Machine-learning estimates, not calculations

We ran surrogate r2SCAN meta-GGA on Ru migration by the interstitial mechanism in HfO2 [P21/c] (monoclinic, charge +1) and found that its migration barrier is 3.1 eV.